Task: estimate the ML-r2SCAN with HSE06's shift result for amorphous Si35N34B31 oxide (remark: a learned potential made the glass; this method failed a lab check).
Answer: predicted Tauc gap 5.00 eV

Q: What does ML-r2SCAN with HSE06's shift give for amorphous Sb28Al11Te45Se16 (remark: a learned potential made the glass; this method failed a lab check)?
A: The predicted Tauc gap is 0.93 eV.

Task: estimate the ML-r2SCAN with HSE06's shift result for melt-quenched amorphous Hf–Ti–Nb–O (19.24 at.% Hf, 12.94 at.% Ti, 1 at.% Nb and 66.83 at.% O) (remark: a learned potential made the glass; this method failed a lab check).
Answer: predicted Tauc gap 4.22 eV

Task: estimate the ML-r2SCAN with HSE06's shift result for melt-quenched amorphous InAsTe (atomic ratio In:As:Te = 33:33:34) (remark: a learned potential made the glass; this method failed a lab check).
Answer: predicted Tauc gap 0.70 eV

Q: What does ML-r2SCAN with HSE06's shift give for amorphous As17Te68Se15 (remark: a learned potential made the glass; this method failed a lab check)?
A: The predicted Tauc gap is 0.63 eV.

Task: estimate the ML-r2SCAN with HSE06's shift result for a-BiSn (atomic ratio Bi:Sn = 93:7) (remark: a learned potential made the glass; this method failed a lab check).
Answer: predicted Tauc gap 0.73 eV

Task: estimate the ML-r2SCAN with HSE06's shift result for melt-quenched amorphous Ba–P–Si–O (30.9 at.% Ba, 8 at.% P, 3.4 at.% Si and 57.7 at.% O) (remark: a learned potential made the glass; this method failed a lab check).
Answer: predicted Tauc gap 4.69 eV

Task: estimate the ML-r2SCAN with HSE06's shift result for melt-quenched amorphous B–Si–O–N (23.4 at.% B, 19.9 at.% Si, 20.4 at.% O and 36.3 at.% N) (remark: a learned potential made the glass; this method failed a lab check).
Answer: predicted Tauc gap 4.60 eV

Q: What does ML-r2SCAN with HSE06's shift give for amorphous Mg55Ga25Te20 (remark: a learned potential made the glass; this method failed a lab check)?
A: The predicted Tauc gap is 1.65 eV.

Q: What does ML-r2SCAN with HSE06's shift give for amorphous Hf74Se26 oxynitride with 29% N (remark: a learned potential made the glass; this method failed a lab check)?
A: The predicted Tauc gap is 3.53 eV.

Q: What does ML-r2SCAN with HSE06's shift give for melt-quenched amorphous Zr–Si–Hf–Mg–O (10.2 at.% Zr, 9.9 at.% Si, 9.5 at.% Hf, 5.6 at.% Mg and 64.8 at.% O) (remark: a learned potential made the glass; this method failed a lab check)?
A: The predicted Tauc gap is 5.54 eV.

Task: estimate the ML-r2SCAN with HSE06's shift result for melt-quenched amorphous HfAgSe (atomic ratio Hf:Ag:Se = 16:15:69) (remark: a learned potential made the glass; this method failed a lab check).
Answer: predicted Tauc gap 1.24 eV

Q: What does ML-r2SCAN with HSE06's shift give for amorphous Si64Al33Sr3 oxide (remark: a learned potential made the glass; this method failed a lab check)?
A: The predicted Tauc gap is 6.61 eV.

Task: estimate the ML-r2SCAN with HSE06's shift result for melt-quenched amorphous GaGeTeSe (atomic ratio Ga:Ge:Te:Se = 9:8:48:35) (remark: a learned potential made the glass; this method failed a lab check).
Answer: predicted Tauc gap 0.79 eV

Q: What does ML-r2SCAN with HSE06's shift give for melt-quenched amorphous Ta–Ti–Zr–O (15.1 at.% Ta, 11.1 at.% Ti, 4.6 at.% Zr and 69.2 at.% O) (remark: a learned potential made the glass; this method failed a lab check)?
A: The predicted Tauc gap is 4.31 eV.

Q: What does ML-r2SCAN with HSE06's shift give for melt-quenched amorphous B–La–O (24 at.% B, 16 at.% La and 60 at.% O) (remark: a learned potential made the glass; this method failed a lab check)?
A: The predicted Tauc gap is 6.35 eV.

Task: estimate the ML-r2SCAN with HSE06's shift result for melt-quenched amorphous Al–Hf–Y–O–N (31.3 at.% Al, 5.8 at.% Hf, 4.6 at.% Y, 43.7 at.% O and 14.6 at.% N) (remark: a learned potential made the glass; this method failed a lab check).
Answer: predicted Tauc gap 4.52 eV

Task: estimate the ML-r2SCAN with HSE06's shift result for melt-quenched amorphous Hf–Si–Al–Ti–O (16.8 at.% Hf, 8.9 at.% Si, 5.5 at.% Al, 3.1 at.% Ti and 65.8 at.% O) (remark: a learned potential made the glass; this method failed a lab check).
Answer: predicted Tauc gap 4.46 eV

Task: estimate the ML-r2SCAN with HSE06's shift result for melt-quenched amorphous Si–B–O–N (31.1 at.% Si, 8.3 at.% B, 32.7 at.% O and 27.9 at.% N) (remark: a learned potential made the glass; this method failed a lab check).
Answer: predicted Tauc gap 5.13 eV

Task: estimate the ML-r2SCAN with HSE06's shift result for amorphous Al77Si13B10 oxynitride with 38% N (remark: a learned potential made the glass; this method failed a lab check).
Answer: predicted Tauc gap 4.86 eV

Task: estimate the ML-r2SCAN with HSE06's shift result for melt-quenched amorphous Zr–Al–Y–Ta–O (18.8 at.% Zr, 6.9 at.% Al, 5.2 at.% Y, 3.8 at.% Ta and 65.3 at.% O) (remark: a learned potential made the glass; this method failed a lab check).
Answer: predicted Tauc gap 5.10 eV

Task: estimate the ML-r2SCAN with HSE06's shift result for glassy As–Te–Se–S (23 at.% As, 21 at.% Te, 21 at.% Se and 35 at.% S) (remark: a learned potential made the glass; this method failed a lab check).
Answer: predicted Tauc gap 1.17 eV

Q: What does ML-r2SCAN with HSE06's shift give for amorphous Fe61Si26Al13 oxide (remark: a learned potential made the glass; this method failed a lab check)?
A: The predicted Tauc gap is 4.20 eV.

Q: What does ML-r2SCAN with HSE06's shift give for melt-quenched amorphous TaAsSe (atomic ratio Ta:As:Se = 16:40:44) (remark: a learned potential made the glass; this method failed a lab check)?
A: The predicted Tauc gap is 1.42 eV.

Q: What does ML-r2SCAN with HSE06's shift give for melt-quenched amorphous Bi–Ta–Hf–O (14.7 at.% Bi, 14 at.% Ta, 4.7 at.% Hf and 66.6 at.% O) (remark: a learned potential made the glass; this method failed a lab check)?
A: The predicted Tauc gap is 3.99 eV.

Q: What does ML-r2SCAN with HSE06's shift give for amorphous Zr84Nb16 oxide (remark: a learned potential made the glass; this method failed a lab check)?
A: The predicted Tauc gap is 4.49 eV.

Task: estimate the ML-r2SCAN with HSE06's shift result for melt-quenched amorphous Hf–Nb–Lu–O–N (31.8 at.% Hf, 3.8 at.% Nb, 2.7 at.% Lu, 30.9 at.% O and 30.9 at.% N) (remark: a learned potential made the glass; this method failed a lab check).
Answer: predicted Tauc gap 3.05 eV

Q: What does ML-r2SCAN with HSE06's shift give for melt-quenched amorphous Hf–Al–O–N (28.5 at.% Hf, 9.5 at.% Al, 43.4 at.% O and 18.6 at.% N) (remark: a learned potential made the glass; this method failed a lab check)?
A: The predicted Tauc gap is 3.81 eV.

Q: What does ML-r2SCAN with HSE06's shift give for amorphous Fe72Y28 oxide (remark: a learned potential made the glass; this method failed a lab check)?
A: The predicted Tauc gap is 4.01 eV.

Q: What does ML-r2SCAN with HSE06's shift give for melt-quenched amorphous Ta–Hf–Ti–O (12.8 at.% Ta, 12.2 at.% Hf, 6.2 at.% Ti and 68.8 at.% O) (remark: a learned potential made the glass; this method failed a lab check)?
A: The predicted Tauc gap is 4.41 eV.

Q: What does ML-r2SCAN with HSE06's shift give for amorphous Si60Zn29La11 oxide (remark: a learned potential made the glass; this method failed a lab check)?
A: The predicted Tauc gap is 5.57 eV.

Task: estimate the ML-r2SCAN with HSE06's shift result for melt-quenched amorphous Hf–La–Y–Si–O (11.6 at.% Hf, 10.2 at.% La, 8 at.% Y, 6.5 at.% Si and 63.6 at.% O) (remark: a learned potential made the glass; this method failed a lab check).
Answer: predicted Tauc gap 5.68 eV